Within ML-RPBE, the (112) surface plane of Ti$_{14}$Ge$_8$Bi$_2$Ir$_3$C$_4$ in P4/mmm is found to have an adsorption energy of H by RPBE of -0.71 eV.